Estimated by a model fitted to DFT

With estimated HSE06, we obtain for Si on the O sublattice next to the Sc-on-Hf substitution in HfO2 in Pca21 (remark: shallow levels aren't counted) a thermodynamic +1/-1 level above the valence band of 3.26 eV.

With estimated HSE06, we obtain for Si on Mo's site next to a vacancy of Mo in 2H-MoS2 in P63/mmc (remark: shallow levels aren't counted) a transition level above valence band (0/-1) of 0.21 eV.

Calculations on a nearest-neighbor pair of silicon at an aluminum site and carbon substituting for aluminum in θ-Al2O3 with ML-HSE06 (remark: shallow levels aren't counted) yield a (-2/-3) level measured from the valence band maximum of 6.34 eV.

Calculations on a complex of La in place of one Mg atom and a H atom at an interstitial site in rock-salt MgO with estimated HSE06 (remark: shallow levels aren't counted) yield a +2/0 ionization level above the VBM of 4.2 eV.

With surrogate HSE06, we obtain for Mg on Ga's site next to Ti on Ga's site in zinc-blende GaAs (remark: shallow levels aren't counted) a ε(0/-1) − E_V of 0.98 eV.

Calculations on Sc at a La site paired with Te in place of one O atom in hexagonal La2O3 with ML-HSE06 (remark: shallow levels aren't counted) yield a thermodynamic -1/-2 level above the valence band of 5.2 eV.

With ML-predicted HSE06, we obtain for a single Cu interstitial adjacent to the F_N substitutional defect in wurtzite GaN (remark: shallow levels aren't counted) a E(+1/-1) − E_VBM of 3.17 eV.

Calculations on a complex of a chlorine atom at an interstitial site and interstitial nitrogen in orthorhombic Si2N2O with surrogate HSE06 (remark: shallow levels aren't counted) yield a thermodynamic 0/-1 level above the valence band of 3.49 eV.